Estimated by a model fitted to DFT

Calculations on P4/mmm TiAl(001) on I-42d SiO2(001) with estimated r2SCAN+rVV10 (remark: this method failed a lab check: work of separation) yield a W_sep of 3 J/m2.
With estimated r2SCAN+rVV10, we obtain for a hexagonal Sr(10-10)/SiC(110) [F-43m] stack (remark: this method failed a lab check: work of separation) a W_sep of 2 J/m2.
Calculations on P6/mmm NdGa2(0001) on P63/mmc Ru(10-11) with estimated r2SCAN+rVV10 yield a W_sep of 4.2 J/m2.
Calculations on a cubic La2O3(110)/tetragonal CuAlS2(101) stack with estimated r2SCAN+rVV10 yield a W_sep of 1.6 J/m2.
Calculations on a cubic LaMg(110)/cubic ZrMo2(100) stack with estimated r2SCAN+rVV10 yield a W_sep of 2.7 J/m2.
Calculations on a tetragonal Nb5Si3(101)/rhombohedral CaCO3(10-11) stack with estimated r2SCAN+rVV10 (remark: this method failed a lab check: work of separation) yield a W_sep of 1 J/m2.
Calculations on a tetragonal Ta3B2(111)/tetragonal CdSiAs2(110) stack with estimated r2SCAN+rVV10 (remark: this method failed a lab check: work of separation) yield a W_sep of 2.8 J/m2.
Calculations on P63/mmc Ti(10-11) on P4/nmm ZrSiSe(001) with estimated r2SCAN+rVV10 yield a W_sep of 2.5 J/m2.
Calculations on a hexagonal SrAg5(10-10)/rhombohedral Al4C3(0001) stack with estimated r2SCAN+rVV10 (remark: this method failed a lab check: work of separation) yield a W_sep of 1 J/m2.
Calculations on a cubic LaSn3(110)/cubic Na2O(110) stack with estimated r2SCAN+rVV10 (remark: this method failed a lab check: work of separation) yield a W_sep of 1.2 J/m2.
With estimated r2SCAN+rVV10, we obtain for Cmcm Pd3Te2(010) on Pm-3m CoGa(110) a W_sep of 2.2 J/m2.
With estimated r2SCAN+rVV10, we obtain for Sr(001) on Pb-ended PbTiO3(100) (tetragonal perovskite structure) (remark: this method failed a lab check: a work of adhesion's change between two substrates) a W_sep of 1 J/m2.
With estimated r2SCAN+rVV10, we obtain for a monoclinic Ca3WO6(001)/tetragonal K2MgH4(001) stack a W_sep of 1 J/m2.
Calculations on P63/mmc Ti(10-10) on C2/c YNbO4(010) with estimated r2SCAN+rVV10 (remark: this method failed a lab check: work of separation) yield a W_sep of 2.4 J/m2.
With estimated r2SCAN+rVV10, we obtain for a cubic CoSi2(110)/tetragonal Rb2HgO2(101) stack (remark: this method failed a lab check: work of separation) a W_sep of 0.4 J/m2.
Calculations on a cubic Ta(110)/cubic SrMg(110) stack with estimated r2SCAN+rVV10 yield a W_sep of 2.1 J/m2.
With estimated r2SCAN+rVV10, we obtain for a tetragonal TiAl(101)/hexagonal Pd2Ge(11-21) stack a W_sep of 3.4 J/m2.
With estimated r2SCAN+rVV10, we obtain for Cmc21 K2Se3(010) on I4/mmm SrO2(001) a W_sep of 0.4 J/m2.
Calculations on Ca(111) on Ni2B(112) (CuAl2 structure) with estimated r2SCAN+rVV10 (remark: this method has passed no lab check, and failed one on pairs that react) yield a W_sep of 3.1 J/m2.
Calculations on a rhombohedral MgB9N(0001)/rhombohedral Tl2O(0001) stack with estimated r2SCAN+rVV10 yield a W_sep of 0.5 J/m2.
Calculations on an orthorhombic CdP2(100)/orthorhombic Gd3NbO7(010) stack with estimated r2SCAN+rVV10 yield a W_sep of 0.6 J/m2.
Calculations on P6/mmm ThIr5(11-21) on I-42m V3S(101) with estimated r2SCAN+rVV10 yield a W_sep of 4.9 J/m2.
With estimated r2SCAN+rVV10, we obtain for Pnma ZrGe(010) on P21/c Pd7Se2(10-1) a W_sep of 3.5 J/m2.
With estimated r2SCAN+rVV10, we obtain for a SiC(100) [F-43m]/cubic Ar(111) stack a W_sep of 0.1 J/m2.